Estimated by a model fitted to DFT

crystal & functional & work of separation W$_{sep}$ [J m-2] \\
\hline
TiAl$_{3}$(001) with an ErAs(100) overlayer & ML-estimated r2SCAN+rVV10 & 1.87 \\